Predictions of a model fitted to DFT (not simulated directly)

hexagonal elemental chromium [P6₃/mmc, hexagonal], dilute Ti impurity; ML-DFT (r2SCAN); heat of solution from its element 0.19 eV